Surrogate-model predictions

NiAl(110)/NdGa2(0001) junction / estimated r²SCAN+rVV10 / work of separation: 2.69 J/m²
Fm-3m NaBr(110) on Pnma SrHfO3(001) / estimated r²SCAN+rVV10 / work of separation: 1.06 J/m²
P6422 TaSi2(10-10) on Fm-3m Li2Te(110) / estimated r²SCAN+rVV10 (remark: this method failed a lab check: work of separation) / work of separation: 1.17 J/m²
In(110)/tetragonal YSi2(103) junction / estimated r²SCAN+rVV10 / work of separation: 1.08 J/m²
Li2ZrF6(10-10)/Rb2P3(001) junction / estimated r²SCAN+rVV10 / work of separation: 0.23 J/m²
Co2MnAl(100)/rhombohedral MoS2(0001) junction / estimated r²SCAN+rVV10 (remark: this method failed a lab check: work of separation) / work of separation: 1.54 J/m²
VP(10-10)/Ti2GaN(0001) junction / estimated r²SCAN+rVV10 / work of separation: 3.92 J/m²
HfB2(10-11)/InSb(100) junction / estimated r²SCAN+rVV10 (remark: this method failed a lab check: work of separation) / work of separation: 1.99 J/m²
ScPt3(111)/ZnO2H2(010) junction / estimated r²SCAN+rVV10 (remark: this method failed a lab check: work of separation) / work of separation: 1.6 J/m²
Si(100)/Sr2TiO4(001) junction / estimated r²SCAN+rVV10 / work of separation: 2.13 J/m²
Ti3InN(110)/ScAl3(110) junction / estimated r²SCAN+rVV10 / work of separation: 4.44 J/m²
Zn(0001)/CuBS2(110) junction / estimated r²SCAN+rVV10 (remark: this method failed a lab check: work of separation) / work of separation: 0.43 J/m²
AuI(001)/SrN6(001) junction / estimated r²SCAN+rVV10 / work of separation: 0.18 J/m²
Gd2BiO2(001)/CdF2(110) junction / estimated r²SCAN+rVV10 (remark: this method failed a lab check: work of separation) / work of separation: 2.9 J/m²
NiAl(111)/BaSiF6(10-10) junction / estimated r²SCAN+rVV10 (remark: this method failed a lab check: work of separation) / work of separation: 0.38 J/m²
ZrSi2(001)/NbAu2(10-10) junction / estimated r²SCAN+rVV10 / work of separation: 3.65 J/m²